Approximate values: calculated results with some random noise added.

Applied to migration of the Al_{Ga}–Va_{Ga} pair in monoclinic Ga2O3 (C2/m, β-phase, q=-3) (remark: r2SCAN's barrier changed by -0.31 eV from the smaller supercell to the larger, so it may not be converged in the cell's size), approximate r2SCAN gives the upper bound on the migration barrier (within the (0 0 1) plane) as about 2.81 eV.
We consider a vacancy of O next to a vacancy of Y in cubic Y2O3 (Ia-3), for which the approximate HSE06 binding energy (positive if they attract) (between neutral defects) is about 6.08 eV.
Approximate HSE06 metastable transition level above valence band (-1/-2) for a vacant Sb site paired with a vacant Ga site in GaSb: about 0.68 eV.
Method: approximate r²SCAN+rVV10 with HSE06 band edges; property: conduction offset (film less substrate); structure: lanthanum oxyfluoride (100) (P4/nmm) with a lanthanum oxide (110) (Ia-3) overlayer; value: -1.5 eV.
The table lists the approximate r2SCAN segregation energy (from the interior of Si) for Sn in place of Ge or Si at the interface of Ge on Si(111) (0.65×10¹⁴ per cm²) as about -0.11 eV.
For migration of the Cr interstitial in trigonal SiO2 (P3_221, α-quartz, q=+2, unpaired electrons: 4), we find the approximate r2SCAN migration barrier (along [0 0 1]) to be about 0.7 eV.
The value we adopt for the approximate r2SCAN segregation energy at the deepest site of H-doped Ni at 550 K is -0.22 eV.
System: 1L-zirconium nitride bromide/1L-tungsten disulfide (remark: this method failed a lab check: barrier for holes); functional: approximate r²SCAN+rVV10 with HSE06 band edges; hole barrier from the lower sheet into the upper: about 1.0 eV.
The approximate r²SCAN+rVV10 with HSE06 band edges value of the electron barrier from the lower sheet into the upper for 1L-calcium hydroxide/1L-tungsten disulfide is about 2.34 eV.
With approximate r2SCAN, the segregation energy (from the interior of In0.5Al0.5P) for the In0.5Al0.5P/In0.5Ga0.5P(001) heterostructure with an interfacial P atom replaced by Te (0.78×10¹⁴/cm²) is about -0.13 eV.
The entry for In0.8125Ga0.1875P/In0.75Al0.25P on InP(001) records the approximate HSE06 with spin–orbit coupling hole barrier from the first layer into the second as -0.02 eV.
This section concerns migration of the Li interstitial in Si (q=+1), whose migration barrier (in all three dimensions) in approximate HSE06 is 0.9 eV.
The approximate HSE06 functional places the binding energy (positive if they attract) (Fermi level at mid-gap) for a Ta-on-Hf substitution paired with a Ba-on-Hf substitution in monoclinic HfO2 (P2_1/c) at 0.61 eV.
If you need the partition energy (inside Si0.75Ge0.25 less inside Si) for Ga in place of Ge or Si at the interface of Si0.75Ge0.25 on Si(001) (1.69×10¹⁴ per cm²) (remark: the alloy is an ordered stand-in), approximate HSE06 gives -0.18 eV.
